## NaSc2AsO2 [R-3m], (0001) face
ML-r²SCAN+rVV10 results
ionization potential: 1.56 eV

## RbH2NbO4 [I-42m], (211) face
ML-r2SCAN meta-GGA results
ionization potential: 6.66 eV